Calculated results with some random noise added

| Compound | Case | Functional | Remark | Neutral binding energy [eV] |
|---|---|---|---|---|
| m-HfO2 | Mg_Hf-Mg_Hf complex | approximate HSE06 | the host may rearrange around Mg_Hf–Mg_Hf(0) | 0.5 |